1. Sc6PdAu2 (P-62m): ML-r2SCAN imaginary part of the interband dielectric function at 1 eV 32
2. CaTi6AlAg8Sb5 (P4mm): ML-r2SCAN imaginary part of the interband dielectric function at 1 eV 27
3. V4GaGe (P-3m1): ML-r2SCAN imaginary part of the interband dielectric function at 1 eV 30
4. Zr5Ga3CoRh9 (P4/mmm): ML-r2SCAN imaginary part of the interband dielectric function at 1 eV 30
5. Ca4AuN2 (Cmcm): ML-r2SCAN imaginary part of the interband dielectric function at 1 eV 4.8
6. Sc2Au2Fe (I4/mmm): ML-r2SCAN imaginary part of the interband dielectric function at 1 eV 28
7. SnNb2Yb9 (P4/mmm): ML-r2SCAN imaginary part of the interband dielectric function at 1 eV 39
8. V4AgSbN2 (P-6m2): ML-r2SCAN imaginary part of the interband dielectric function at 1 eV 45
9. Ti6ZnGa (P4/mmm): ML-r2SCAN imaginary part of the interband dielectric function at 1 eV 46
10. TiMo2Mn2Ru4Zn2Sb (I4/mmm): ML-r2SCAN imaginary part of the interband dielectric function at 1 eV 37
11. Al3Co2Os3Pd3 (I4mm): ML-r2SCAN imaginary part of the interband dielectric function at 1 eV 45
12. La3Cu2Ga2Si4 (Immm): ML-r2SCAN imaginary part of the interband dielectric function at 1 eV 26
13. La2Ga6CuAgPd4 (P4mm): ML-r2SCAN imaginary part of the interband dielectric function at 1 eV 35
14. AlVAg (P4/nmm): ML-r2SCAN imaginary part of the interband dielectric function at 1 eV 27
15. ErRuSi (Pnma): ML-r2SCAN imaginary part of the interband dielectric function at 1 eV 24
16. La6PdSe5 (C2/m): ML-r²SCAN+rVV10 imaginary part of the interband dielectric function at 1 eV 27
17. BiCa2Pd2 (P4/mbm): ML-r2SCAN imaginary part of the interband dielectric function at 1 eV 18
18. MgZr4GaN2 (P-6m2): ML-r2SCAN imaginary part of the interband dielectric function at 1 eV 34
19. GaNb2Cu9 (P4/mmm): ML-r2SCAN imaginary part of the interband dielectric function at 1 eV 42
20. Zr4AuInN2 (P-6m2): ML-r2SCAN imaginary part of the interband dielectric function at 1 eV 40
21. Ni2RhAu (P4/mmm): ML-r2SCAN imaginary part of the interband dielectric function at 1 eV 54
22. Sr6MgGa2 (Immm): ML-r2SCAN imaginary part of the interband dielectric function at 1 eV 28
23. Sr2Pd6SiB (R-3m): ML-r2SCAN imaginary part of the interband dielectric function at 1 eV 24
24. YAuP (P3m1): ML-r2SCAN imaginary part of the interband dielectric function at 1 eV 4.8